Predictions of a model fitted to DFT for possibly hypothetical materials (not simulated directly).

ML-r²SCAN run on monoclinic SrOsO3 in #12 finished: formation energy per atom = -1.92 eV/atom
ML-r²SCAN+rVV10 run on monoclinic ordered CaBr1.5Cl0.5 in #12 finished: formation energy per atom = -2.43 eV/atom
ML-r²SCAN+rVV10 run on orthorhombic Ca2Be6H3Br4Cl9 in #46 finished: formation energy per atom = -1.59 eV/atom
ML-r²SCAN run on tetragonal Ta4SbS in #99 finished: formation energy per atom = -0.39 eV/atom